Predictions of a model fitted to DFT for possibly hypothetical materials.

amorphous Si₀.₅₁Ta₀.₂₉Sr₀.₂Ox by ML-HSE (remark: a learned potential made the glass) => predicted gap with tail states 5.11 eV
amorphous Sb26S48Te26 by ML-r²SCAN+D3 (remark: a learned potential made the glass) => predicted gap without tail states 1.07 eV
amorphous Ga–Te (22 at.% Ga and 78 at.% Te) by ML-r²SCAN+D3 (remark: a learned potential made the glass) => predicted gap without tail states 0.95 eV
amorphous silicon aluminum lanthanum yttrium oxynitride (Si₀.₇Al₀.₁₆La₀.₀₈Y₀.₀₆O₀.₉₈₄N₀.₅₇₈) by ML-r²SCAN (remark: a learned potential made the glass) => predicted gap with tail states 3.36 eV